Within ML-r²SCAN+U+rVV10, TlNaCoBr4 [I-4, tetragonal] is found to have a hole effective mass along the c axis of 3.5 m_e.

Li2MgSiSe4 [Pmn21] was studied in ML-r²SCAN+rVV10 shifted to the HSE06 gap, where its n(589 nm) equals 2.26.